Estimates, from a fitted model

compound | ML-estimated dielectric constant
NiCs2O2 (space group I4/mmm): 7.8
SrV1.92Nb0.08S6: 12.8
Sn2InLiO6 (space group R3c): 13.8
La2Hf2Si0.95Ge0.05O9: 17.1
YBr2.92As0.08: 7.5
Hf0.3Zr0.7GeO4: 16.7
aluminum tungstate (Al2W3O12): 6.1
Ca2La0.0338InNbPt0.0022O6.054: 26.7